Values estimated by a neural network for materials that may not exist (not simulated directly):

Calculations on RbCaWReS₈ (No. 13) with ML-DFT (r2SCAN) yield a modulus of elasticity in shear of 7.3 GPa. Calculations on La₂PdGe (No. 160) with ML-r²SCAN+rVV10 yield a modulus of elasticity in shear of 18.2 GPa. Calculations on the ZrFeAl (100) surface (No. 38) with ML-DFT (r2SCAN) yield a CO adsorption energy using the regularized-restored SCAN (r²SCAN) functional of -2.21 eV. With ML-r²SCAN+rVV10 with HSE06 band edges, we obtain for P63/mmc Zr(0001) on R-3m RbHoS2(0001) (remark: this method failed a lab check; 4f levels left out) an n-type Schottky barrier of 2.96 eV. With ML-DFT (r2SCAN), we obtain for La2PdPt4Al3 (P-4m2) a free-carrier plasma frequency of 3.82 eV. With an ML model of a dielectric-dependent hybrid + SOC, we obtain for the LaInO₃/BaSn₀.₅Ge₀.₅O₃ heterojunction, pseudomorphic on LaScO₃(001) (remark: this method failed a lab check) an Ec(BaSn₀.₅Ge₀.₅O₃) - Ec(LaInO₃) of -3.21 eV. Calculations on KSr4AsO7 (P63mc) with ML-DFT (r2SCAN) yield a conduction-band effective mass of 0.49 m_0. With ML-hybrid DFT (HSE06), we obtain for antiperovskite K₃OBr a high-frequency dielectric constant of 2.63. With ML-DFT (r2SCAN), we obtain for amorphous Al59B23Cu18 (remark: a learned potential made the glass) a formation energy per atom of 0.02 eV atom⁻¹. With ML-r²SCAN+U, we obtain for Ca₃CoIrO₆ (No. 15) (remark: without LO-TO splitting) a highest phonon wavenumber at q = 0 (without LO–TO splitting) of 673 cm^-1. With ML-DFT (r2SCAN), we obtain for Pd₄Cu₃Si (No. 139) a predicted Eg of 0.00 eV. With ML-r²SCAN+rVV10, we obtain for the MoSi₂(110)/1L-MoSi₂N₄ contact an unrelaxed work of adhesion of 0.38 J m-2.